Calculated results with some random noise added

crystal & space group & case & method & remark & result \\
\hline
monoclinic HfO₂ & P2₁/c & Al-Lu pair (Al_Hf–Lu_Hf) & approximate DFT-HSE06 & - & E_b for Al_Hf¹⁻ + Lu_Hf¹⁻ -> (Al_Hf–Lu_Hf)²⁻ (energy cost of separating the pair) -0.33 eV \\
α-quartz SiO2 & P3221 & Mg on Si's site next to interstitial H & approximate DFT-HSE06 & the host may rearrange around Mg_Si(0) & E_b for neutral defects (energy cost of separating the pair) 5.53 eV \\
4H-SiC & P6₃mc & S-N pair (S_C–Nᵢ) & approximate DFT-HSE06 & N_i can rearrange into a lower defect & E_b for neutral defects (energy cost of separating the pair) 2.31 eV \\
InGaZnO4 & P2/m & Sn on Ga's site next to W on In's site, an ordered alloy & approximate DFT-HSE06 & Sn_Ga–W_In(+2) can rearrange into a lower defect & E_b for Sn_Ga¹⁺ + W_In¹⁺ -> (Sn_Ga–W_In)²⁺ (energy cost of separating the pair) -0.22 eV \\
BN & P63/mmc & Fe migration by the interstitial mechanism, hexagonal, charge 0, unpaired electrons: 2 & approximate DFT-r2SCAN & - & migration energy for two-dimensional diffusion in the (0 0 1) plane 0.65 eV \\
wurtzite AlN & - & Li-vacancy pair (Li_Al–V_N) & approximate DFT-HSE06 & - & trap level E_t − E_v (1-/2-) 5.24 eV \\
bixbyite In₂O₃ & - & N-F pair (N_O–Fᵢ) & approximate DFT-HSE06 & N_O–F_i can rearrange into a lower defect & trap level E_t − E_v (1-/2-) 1.83 eV \\